Output of a DFT surrogate for known or invented materials (not first-principles results)

When Y5Sb6Pt5Au26 (Immm) is calculated with ML-r2SCAN meta-GGA, the plasma frequency is 3.33 eV.
When SrNa2SbSe4 (I222) is calculated with ML-r2SCAN+rVV10, the plasma frequency is 1.32 eV.
When LiSr7 (Fm-3m) is calculated with ML-r2SCAN meta-GGA, the r2SCAN plasma frequency is 2.74 eV.
We ran ML-r2SCAN meta-GGA on Ta3In2GaPdRu3Au2 (P4/nmm) and found that its plasma frequency is 3.50 eV.
When Sc6FeRu5 (Immm) is calculated with ML-r2SCAN meta-GGA, the plasma frequency is 4.67 eV.
When Y3Fe7Al2 (R-3m) is calculated with ML-r2SCAN meta-GGA, the plasma frequency is 2.42 eV.
We ran ML-r2SCAN meta-GGA on In5Ga5CoSnPt6 (P4/mmm) and found that its plasma frequency is 5.41 eV.
We ran ML-r2SCAN meta-GGA on TaNiPt (I4mm) and found that its plasma frequency is 4.70 eV.
When La2ScAl12Ni7Sn (P3m1) is calculated with ML-r2SCAN meta-GGA, the plasma frequency is 3.46 eV.
When MnHf5 (Amm2) is calculated with ML-r2SCAN meta-GGA, the plasma frequency is 2.64 eV.
We ran ML-r2SCAN meta-GGA on Mn2Al2CrGe4 (Cm) and found that its plasma frequency is 2.33 eV.
When Y5Zr3Sc5Zn3 (P6_3/mcm) is calculated with ML-r2SCAN meta-GGA, the plasma frequency is 1.53 eV.